These calculated values have been blurred a little, so none is exact

Within approximate HSE, a Sn dopant on a Hf site paired with an Y dopant on a Hf site in monoclinic hafnium dioxide (P2$_{1}$/c, No. 14) is found to have a binding energy (positive if they attract) (Sn_Hf(-2) + Y_Hf(-1) → Sn_Hf–Y_Hf(-3)) of -0.35 eV.
Within approximate HSE, a N dopant on a P site paired with a Sn dopant on an In site in zinc-blende indium(III) phosphide is found to have a transition level above valence band (+1/0) of 1.29 eV.
Within approximate HSE, a substitutional In atom paired with a substitutional Pt atom in diamond cubic elemental silicon is found to have a transition level below conduction band (0/-1) of 0.56 eV.
Within approximate HSE, a B dopant on a Si site paired with a P dopant on a Si site in disilicon dinitride oxide (Si$_{2}$N$_{2}$O) (Cmc2$_{1}$, No. 36) (remark: some electrons of B_Si–P_Si(-4) may be the host's own; B_Si–P_Si(-4) may not be converged; the host may rearrange around B_Si–P_Si(-4); some electrons of P_Si(-3) may be the host's own) is found to have a binding energy (positive if they attract) (B_Si(-1) + P_Si(-3) → B_Si–P_Si(-4)) of -0.9 eV.